Compound & Theory & Interfacial energy per unit area (γ_int) [J m-2] \\
\hline
TaAl3 on ZnTe(110) & ML-r2SCAN & 1.37 \\
Ta2B on Ge(001) & ML-r2SCAN & 1.37 \\
PdH on top of AlN(000-1) & ML-r2SCAN & 0.92 \\
HfC on top of β-Ga2O3(010) & ML-r2SCAN & -0.31 \\
HfAl3 on top of InP(001) & ML-r2SCAN & 0.71 \\
ReSi on top of InAs(110) & ML-r2SCAN & 1.58 \\
ZrRu2 on α-Ga2O3(0001) & ML-r2SCAN & -1.58 \\
Mg on top of 3C-SiC(001) & ML-r2SCAN & 1.66 \\
PdCu3 on InGaAs2(001) & ML-r2SCAN & 0.71 \\
ReSi on top of β-Ga2O3(100) & ML-r2SCAN & 0.56 \\
LaPd5 on GaAs(001) & ML-r2SCAN & -0.15 \\
ZrB2 on top of Ge(001) & ML-r2SCAN & 1.84 \\